Estimates for ideal, clean interfaces

formula	functional	work of separation [J/m²]
Cu3Al(021)/ThSe(100) junction	estimated r2SCAN+rVV10	2.03